Machine-learning estimates, not calculations

According to ML-predicted r2SCAN+rVV10, P63/mmc Ho(0001) on P-3m1 Ta2C(0001) has an ideal work of separation of 3.57 J m⁻².
At the ML-predicted r2SCAN+rVV10 level, hexagonal YSi2(11-20) deposited on orthorhombic Y3Ge4(001) shows an ideal work of separation of 1.49 J m⁻².
At the ML-predicted r2SCAN+rVV10 level, cubic VN(100) deposited on CrSi2-type NbGe2(0001) shows an ideal work of separation of 2.03 J m⁻².
According to ML-predicted r2SCAN+rVV10, orthorhombic Ru2Si(010) deposited on antifluorite Na2O(110) (remark: this method failed a lab check: work of separation) has an ideal work of separation of 1.68 J m⁻².
At the ML-predicted r2SCAN+rVV10 level, hexagonal LaGa2(0001) deposited on rhombohedral As(0001) shows an ideal work of separation of 1.92 J m⁻².
At the ML-predicted r2SCAN+rVV10 level, I-43d Cu15Si4(110) on Pm-3m YbPd(110) shows an ideal work of separation of 2.86 J m⁻².
According to ML-predicted r2SCAN+rVV10, B2 ThTe(111) deposited on Fe2P-type Pd2Si(11-21) has an ideal work of separation of 2.62 J m⁻².
At the ML-predicted r2SCAN+rVV10 level, hexagonal Ta2GaC(0001) deposited on tetragonal MnIr(101) shows an ideal work of separation of 5.06 J m⁻².
According to ML-predicted r2SCAN+rVV10, orthorhombic Nb3B4(001) deposited on tetragonal Zr9S2(001) has an ideal work of separation of 4.2 J m⁻².
According to ML-predicted r2SCAN+rVV10, cubic ZnSe(110) deposited on trigonal Sm2O2Se(01-11) has an ideal work of separation of 0.53 J m⁻².
According to ML-predicted r2SCAN+rVV10, orthorhombic Ru4Si3(001) deposited on cubic Ba3SnO(100) has an ideal work of separation of 2.24 J m⁻².
According to ML-predicted r2SCAN+rVV10, α-V3S(110) deposited on trigonal AgScSe2(0001) (remark: this method failed a lab check: work of separation) has an ideal work of separation of 1.36 J m⁻².
According to ML-predicted r2SCAN+rVV10, tetragonal TiH2(101) deposited on CuAu-I-type MnPt(101) has an ideal work of separation of 2.77 J m⁻².
At the ML-predicted r2SCAN+rVV10 level, Ti(0001) deposited on BaWO4(001) (remark: this method failed a lab check: a work of adhesion's change between two substrates) shows an ideal work of separation of 2.08 J m⁻².
At the ML-predicted r2SCAN+rVV10 level, tetragonal Pt3Ge(101) deposited on cubic CoAl(100) shows an ideal work of separation of 4.43 J m⁻².
According to ML-predicted r2SCAN+rVV10, L12-ordered CuAu3(111) deposited on face-centered cubic Au(111) has an ideal work of separation of 2.54 J m⁻².
According to ML-predicted r2SCAN+rVV10, emplectite BiCuS2(001) deposited on trigonal MgBr2(0001) has an ideal work of separation of 0.18 J m⁻².
According to ML-predicted r2SCAN+rVV10, P42/mnm RuO2(100) on Cmcm SnSe(010) (remark: this method failed a lab check: work of separation) has an ideal work of separation of 0.73 J m⁻².
According to ML-predicted r2SCAN+rVV10, NaCl-type NaI(100) deposited on tetragonal KAlF4(001) has an ideal work of separation of 0.16 J m⁻².
At the ML-predicted r2SCAN+rVV10 level, Ru(0001) deposited on Li3PO4(110) (remark: this method failed a lab check: a work of adhesion's change between two substrates) shows an ideal work of separation of 0.8 J m⁻².
At the ML-predicted r2SCAN+rVV10 level, cubic TmAu(110) deposited on SiO2(110) (I-42d) (remark: this method failed a lab check: work of separation) shows an ideal work of separation of 2.43 J m⁻².
According to ML-predicted r2SCAN+rVV10, hexagonal NbSe2(0001) deposited on B2 HoHg(111) has an ideal work of separation of 2.27 J m⁻².
At the ML-predicted r2SCAN+rVV10 level, P63mc AlN(0001)B on P42/nmc ZrO2(101) shows an ideal work of separation of 1.93 J m⁻².
At the ML-predicted r2SCAN+rVV10 level, cubic CoSi(110) deposited on cubic ZnS(110) (remark: this method failed a lab check: work of separation) shows an ideal work of separation of 0.93 J m⁻².
At the ML-predicted r2SCAN+rVV10 level, F-43m LiAlGe(110) on Fm-3m PbSe(100) shows an ideal work of separation of 0.72 J m⁻².
At the ML-predicted r2SCAN+rVV10 level, hexagonal C(0001) deposited on half-Heusler NbFeSb(110) (remark: this method failed a lab check: work of separation) shows an ideal work of separation of 0.33 J m⁻².
At the ML-predicted r2SCAN+rVV10 level, tetragonal FeGa3(001) deposited on sodalite-type Ca4Al6O13(100) shows an ideal work of separation of 1.2 J m⁻².
At the ML-predicted r2SCAN+rVV10 level, body-centered cubic Na(110) deposited on tetragonal CuAlS2(110) (remark: this method failed a lab check: work of separation) shows an ideal work of separation of 0.78 J m⁻².
At the ML-predicted r2SCAN+rVV10 level, Pm-3m TbZn(111) on P6/mmm ZrB2(0001) shows an ideal work of separation of 3.9 J m⁻².
According to ML-predicted r2SCAN+rVV10, cubic BeSe(110) deposited on TiO2(101) (I41/amd) has an ideal work of separation of 1.19 J m⁻².
According to ML-predicted r2SCAN+rVV10, C2/m Ni3Sn4(100) on Immm Ti3B4(001) has an ideal work of separation of 3.75 J m⁻².
At the ML-predicted r2SCAN+rVV10 level, Pm-3m ZrIr3(100) on P213 CoSi(100) shows an ideal work of separation of 4.67 J m⁻².